Learned estimates of DFT results for possibly hypothetical materials (not simulated directly)

- AlTi15O32 (space group Fmmm): ML-r²SCAN+U modulus of rigidity 97 GPa